Estimates, from a fitted model

For each compound: ML-estimated average atomic volume [Å³]; ML-estimated bulk modulus [GPa]
Bi₃O₇ = 13.66 93
Rb2Te2Mo2O13 (P-1) = 15.28 65
GaH₄Eu₆Se₂Cl₄N = 20.8 42.6
RhSr = 25.7 55
Ni₂₉Nd₃Si₄B₁₀ = 10.93 190
CsK2AuS2 = 33.8 17.8
SnNb₂Y = 21.5 108
V₂SeSO₇F₂ = 12.76 38.8
AgBeAs = 15.49 87
OsLa₆NaBr₁₂ = 34.1 23.2
Al₂SrSi₂H₁₂O₁₄ = 8.56 63
In₃MoAg₂SeO₃ = 16.73 91
Cr₃Yb₃P₂H₁₀O₁₇ = 9.86 80
InAs₀.₆₅Sb₀.₃₅ = 30.1 55
Ag₆Al₃SmO₉ = 13.36 123
Li₀.₁Mg₀.₈Al₀.₀₉Ga₀.₀₁B₂ = 9.72 135